{"compound": "Ca2NOSbSr2", "space_group": "I4mm, #107", "method": "ML-r2SCAN+rVV10 and r2SCAN", "hole polaron effective mass [m_e]": 0.7}
{"compound": "NaCl-type holmium mononitride", "method": "ML-r2SCAN meta-GGA", "hole polaron effective mass [m_e]": 0.5}
{"compound": "C16H18ClNO2", "space_group": "P21, #4", "method": "ML-r2SCAN meta-GGA", "hole polaron effective mass [m_e]": 11}
{"compound": "Cs2Ca2BiSb", "space_group": "P4mm", "method": "ML-r2SCAN+rVV10 and r2SCAN", "hole polaron effective mass [m_e]": 4}
{"compound": "As6Ba3Th2Zr", "space_group": "C2/m, #12", "method": "ML-r2SCAN meta-GGA", "hole polaron effective mass [m_e]": 0.5}
{"compound": "As5Mg6PSr2Zn", "space_group": "Pna21, #33", "method": "ML-r2SCAN+rVV10 and r2SCAN", "hole polaron effective mass [m_e]": 0.6}
{"compound": "As3Bi8Cr4S24Sb", "space_group": "R3, #146", "method": "ML-r2SCAN meta-GGA", "hole polaron effective mass [m_e]": 2.6}
{"compound": "Ca2Sb2Zn", "space_group": "Ibam, #72", "method": "ML-r2SCAN+rVV10 and r2SCAN", "hole polaron effective mass [m_e]": 0.31}